| compound | space group | functional | average linear thermal expansion coefficient at 300 K [10⁻⁶/K] |
|---|---|---|---|
| Cu5Zn5VNb8 | #187 | ML-r2SCAN | 10 |